Task: estimate the ML model of a learned potential result for non-crystalline Si0.73Sr0.18Ti0.09O1.661N0.106.
Answer: ρ 2.78 g cm⁻³

Q: What does an ML model of a learned potential give for non-crystalline (SiO2)0.907(Sc2O3)0.093?
A: The ρ is 2.35 g cm⁻³.

Q: What does an ML model of a learned potential give for amorphous Si80La10Al10 oxynitride with 38% N?
A: The ρ is 3.13 g cm⁻³.

Q: What does an ML model of a learned potential give for amorphous N90Ta10 oxynitride with 26% N?
A: The ρ is 3.75 g cm⁻³.